Q: What does ML-r2SCAN give for Cd3Ca5Sr4Si12 [C2/m, monoclinic]?
A: The formation energy is -0.48 eV per atom.